Crystal & Space group & Theory & E$_g$^dir − E$_g$ (DD-r2SCANH) [eV] \\
\hline
Si$_4$B$_4$O$_7$N$_4$H$_2$ & C2, monoclinic & ML-DD-r²SCANH & 0.27 \\